These calculated values have been blurred a little, so none is exact.

Approximate HSE06 predicts the binding energy of the complex for neutral pair from neutral constituents (positive = bound) for a Zn–S defect pair (Zn(Ga)–S(As)) in GaAs to be about 2.15 eV.
Approximate HSE06 puts the binding energy of the complex for E_F at the CBM (positive = bound) for Al on In's site next to Zn on In's site in bixbyite In2O3 (Ia-3) at about 0.33 eV.
Our approximate r²SCAN+rVV10 with HSE06 band edges estimate of the E_c(top layer) - E_c(bottom layer) for Mo0.5W0.5Te2 on MoSe2 is 0.0 eV.
The approximate HSE06 value of the binding energy of the complex for neutral pair from neutral constituents (positive = bound) for a H–N defect pair (Hᵢ–N(S)) in 2H-MoS₂ is 3.4 eV.
For Pd migration by the vacancy mechanism in TiC (Fm-3m, rock-salt, on Ti's site, paired with a vacancy of Ti) (remark: The search reached its limit of time before it had tried every likely hop, so a lower path is likelier than usual; The C atoms round a vacancy of Ti can bond to each other in many ways, of which a search meets only some), the E_m (3D) at the approximate r²SCAN level of theory is about 6.6 eV.
